These calculated values have been blurred a little, so none is exact

approximate HSE06 run on alpha-GaN, substitutional P on the N site with Be on the Ga sublattice as its nearest neighbour (remark: Be_Ga–P_N can rearrange into a lower defect) finished: location of ε(0/-1) above the valence band edge = 1 eV
approximate HSE06 run on α-Al2O3, complex of a C_Al substitution and a La_Al substitution finished: transition level above valence band (+1/0) = 4.25 eV
approximate HSE06 run on zinc-blende CdTe, As in place of one Te atom (remark: the host may rearrange around As_Te(+1)) finished: transition level above valence band (+1/-1) = 0.64 eV
approximate HSE06 run on Hf0.5Zr0.5O2 in hafnia's polar orthorhombic form, with Hf and Zr in alternate (001) planes, 1NN complex of substitutional Mg on the Hf site with one Ga atom in place of a host Hf atom (remark: the host may rearrange around Ga_Hf–Mg_Hf(-1)) finished: -1/-3 charge-state transition energy above the VBM = 1.86 eV
approximate HSE06 run on rhombohedral LaAlO3, Ca on La's site next to N on O's site (remark: Ca_La–N_O(+5) may not be converged) finished: (+5/+4) level measured from the valence band maximum = -0.21 eV
approximate HSE06 run on monoclinic HfO2 (P21/c), N-on-O substitution as a nearest neighbour of the Ca_Hf substitutional defect finished: E(0/-2) − E_VBM = 2.8 eV
approximate HSE06 run on cubic BN, first-neighbour pair formed by the Si_B substitutional defect and Si on the B sublattice finished: +1/0 level, VBM-referenced = 4.29 eV
approximate HSE06 run on quartz-type GeO2, Mg on Ge's site finished: (-1/-2) level measured from the valence band maximum = 3.03 eV